Rough figures, taken from calculations and perturbed at random

Formula & Space group & Case & Method & Remark & Result \\
\hline
polar orthorhombic HfO2 & - & Ta on Hf's site next to Zr on Hf's site & approximate HSE06 & - & position of the 0/-1 level above the VBM 5.31 eV \\
wurtzite AlN & P63mc & Si occupying one Al site next to C on the N sublattice & approximate HSE06 & - & binding energy (positive if they attract) (C_N(-1) + Si_Al(+1) → C_N–Si_Al(0)) 1.13 eV \\
4H-SiC & P63mc & Ti_Si-N_i complex & approximate HSE06 & Ti_Si–N_i can rearrange into a lower defect; N_i can rearrange into a lower defect & energy gain upon Ti_Si(0) + N_i(-1) → Ti_Si–N_i(-1) 1.77 eV \\